Surrogate-model predictions for materials that may not exist:

We ran ML-r2SCAN+rVV10 on Cd3Si2As2S4 (space group #122) and found that its estimated lowest direct bandgap is 1.9 eV.